Surrogate-model predictions for materials that may not exist (not first-principles results):

Calculations on amorphous Zr0.74Ca0.15La0.11O1.795 with ML-r2SCAN with HSE06's shift (remark: a learned potential made the glass; this method failed a lab check) yield a predicted Tauc band gap of 5.22 eV.
Calculations on MnInCr4S8 (F-43m) with ML-DFT-r2SCAN yield a Drude plasma energy ħΩ_p of 1.92 eV.
With ML-DFT-r2SCAN, we obtain for amorphous SiAlOxNy (Si:Al = 73:27, O:N = 60:40) (remark: a learned potential made the glass) a predicted E_gap (incl. tail states) of 3.66 eV.
With ML-r2SCAN+rVV10, we obtain for the (011) surface plane of NaLi2ZrInSe2S2 (P-1) an IP of 4.38 eV.
With ML-r2SCAN+rVV10, we obtain for amorphous AlSiBZrOxNy (Al:Si:B:Zr = 40:37:12:11, O:N = 84:16) (remark: a learned potential made the glass) a formation energy E_f of -2.74 eV per atom.
Calculations on Sn2Si3O8 (R-3m) with ML-HSEsol yield an enthalpy of formation of -2.39 eV per atom.
With ML-r2SCAN+rVV10 with HSE06 band edges, we obtain for ZrSiS/monolayer BiOI (remark: this method failed a lab check) an electron Schottky barrier of 0.03 eV.
With ML-DFT-r2SCAN, we obtain for Rh and Ge on each other's sites in RhGe (Cmcm) (charge: 0) a formation energy of a pair of neighbouring anti-site defects of 2.70 eV.
With ML-r2SCAN with HSE06's shift, we obtain for amorphous SiAlBOxNy (Si:Al:B = 35:34:31, O:N = 72:28) (remark: a learned potential made the glass; this method failed a lab check) a predicted Tauc band gap of 5.53 eV.
Calculations on monolayer SnO on Zn(0001) with ML-r2SCAN+rVV10 with HSE06 band edges (remark: this method failed a lab check) yield an electron Schottky barrier of 1.63 eV.
Calculations on amorphous In0.61B0.15Zn0.13Al0.11O1.435 with ML-r2SCAN+rVV10 (remark: a learned potential made the glass) yield a material density of 5.86 g/cm3.
With ML-DD-RSH-CAM, we obtain for V_Tc in Na3TcN3 (P2_1/c) (remark: further charges may be stable) an ε(+1/0) − E_v of 2.42 eV.